Machine-learning estimates, not calculations

baddeleyite-type HfO2, Ba on Hf's site next to Be on Hf's site by ML-predicted HSE06 → binding energy with pair and constituents neutral 2.59 eV
4H-SiC (P63mc), single Au atom replacing Si immediately neighbouring Mg substituting for C by surrogate HSE06 → energy lowering upon pairing, Au_Si(-1) + Mg_C(0) → Au_Si–Mg_C(-1) 2.68 eV
θ-Al2O3 (C2/m), Mn on the Al site next to a Sn atom occupying an Al site by estimated HSE06 (remark: shallow levels aren't counted) → +2/+1 charge-state transition energy above the VBM 1.31 eV